* amorphous BC:H (22 at.% B, 70 at.% C and 8 at.% H, 2.732 g/cm3): ML-r2SCAN+rVV10 (remark: a learned potential made the glass; the potential biases the coordination) mean coordination number ⟨r⟩ 3.8
* ScHfPd4Si2 [Amm2]: ML-r²SCAN product of electrical resistivity ρ and carrier mean free path λ 19.1 ×10⁻¹⁶ Ω m²
* Nb2Ru3Ir [P2/m]: ML-r²SCAN SOC-corrected cohesive energy 6.60 eV atom⁻¹
* PbBi2Se4 [R-3m]: ML-r2SCAN+rVV10 mn* parallel to the (001) plane 0.145 m₀
* Cu3Mn3S8 [R-3m]: ML-r²SCAN interband contribution to ε2 at 1 eV 12.9
* CeInBeN3 [P21/m]: ML-r2SCAN+SOC conduction-band spin splitting 0.0 meV
* Li8Zr3PdSe3O9 [C2/m]: ML-r2SCAN shifted to the HSE06 gap optical absorption coefficient for vertical transitions at a wavelength of 589 nm 6.5 per μm
* Sr3BaZn [C2/m]: ML-r²SCAN resistivity × MFP, worst axis 73 ×10⁻¹⁶ Ω m²
* Y4ZnSnSc2 [R-3m]: ML-r²SCAN interband contribution to ε2 at 3 eV 11.6
* Ba6Ho3Sc2InSe15 [Pmmm]: ML-r2SCAN+rVV10 elastic anisotropy (universal index) 0.30
* Ag3Hg2Fe3Te8 [P-4]: ML-r2SCAN+rVV10 vibrational Helmholtz energy A_vib at 200 K -22.9 meV per atom
* TeCo6Si6 [P6/mmm]: ML-r²SCAN ħω of the lowest plasmon 20.8 eV
* Ba2CaAlO4Br [P1]: ML-r²SCAN first-order pressure coefficient of the electronic gap 51 meV/GPa
* LaGaSn [P6_3/mmc]: ML-r²SCAN θ_Debye 267 K
* Yb2Cr2C3 [C2/m]: ML-r²SCAN interband contribution to ε2 at 3 eV 9.9
* BaAsH29C21SeN12 [P2]: ML-r2SCAN+SOC r2SCAN+SOC band gap 3.29 eV